Note: every value here is a machine-learned estimate of the named method's result; none was calculated or measured. Some random noise has been added.

The ML-predicted HSE06 prediction for the binding energy (neutral pair relative to its separate neutral parts, positive if bound) of a complex of the Li_Si substitutional defect and Ag on the Si sublattice at nearest-neighbour separation in SiGe, ordered as zinc blende (the real alloy is random) is 0.39 eV.
In this work, the defect-pair binding energy (all species neutral, positive for attraction) for the Ni interstitial adjacent to a single Pt atom replacing Ge in germanium at the ML-predicted HSE06 level is about 1.05 eV.
[ML-predicted HSE06] The binding energy of the added interstitial for an interstitial Ti atom attached to a vacancy whose nearest neighbours include four Se in silicon (remark: all defects neutral) is 0.5 eV.
This section concerns a single S interstitial attached to a single S3V defect in Si (Fd-3m), whose sequential binding energy (energy with which the preformed neutral cluster holds one further neutral interstitial) in ML-predicted HSE06 is about 2.5 eV.
Result for the Zn_i defect trapped by a cluster of four N substituted next to a vacancy in germanium, ML-predicted HSE06 level, interstitial detachment energy (cost of moving the added interstitial far from the cluster, all species neutral): 1.92 eV.
Here the defect-pair binding energy (all species neutral, positive for attraction) for one vanadium atom in place of a host Ge atom with interstitial Ag as its nearest neighbour in Ge is given by ML-predicted HSE06 as 0.86 eV.
